Q: What does ML-r2SCAN+rVV10 give for GaTe monolayer contacted by PtTe2?
A: The unrelaxed work of separation is 0.2 J/m².

Task: estimate the ML-r²SCAN result for a neutral arsenic vacancy in ZnGeAs2 (zinc germanium diarsenide) in I-42d, No. 122 (As-rich limit).
Answer: formation energy 2.3 eV

Q: What does ML-r²SCAN give for Ba2CuSb4Ga3 in P-4m2, No. 115?
A: The formation energy is -0.6 eV/atom.

Task: estimate the ML-r²SCAN result for Ta4BeB3 in Pmm2, No. 25.
Answer: shear modulus 219 GPa

Q: What does ML-r²SCAN give for Sr4Pd3Cu in Pmm2, No. 25?
A: The formation energy is -0.5 eV/atom.

Task: estimate the ML-r2SCAN+rVV10 result for the (210) surface of AgPbBi3Te3 in Pm-3m, No. 221.
Answer: work function 4.3 eV

Task: estimate the ML-r2SCAN+rVV10 with HSE06 band edges result for HfS2 monolayer contacted by TiC(100) (remark: this method failed a lab check).
Answer: electron barrier 0.3 eV

Q: What does an ML model of the study of adsorption in HSE06 (starting from r2SCAN's structures) give for the (001) surface of La3Si2O in C2/c, No. 15?
A: The adsorption energy of CO by HSE06 is -1.4 eV.

Q: What does ML-r2SCAN+rVV10 give for ordered Mg0.5Zn0.5S in R32, No. 155?
A: The predicted band gap is 3.0 eV.

Q: What does ML-r²SCAN give for CeMgPt in P-62m?
A: The plasma frequency is 2.5 eV.

Q: What does ML-r2SCAN+rVV10 with HSE06 band edges give for the tetragonal PrSF(001)/rhombohedral RbNdS2(10-11) interface, fit 3 (remark: 4f levels left out)?
A: The valence offset (film less substrate) is -0.3 eV.

Q: What does ML-r²SCAN give for amorphous Si33.3B5.9O31.6N29.2 (remark: a learned potential made the glass)?
A: The static dielectric constant is 5.7.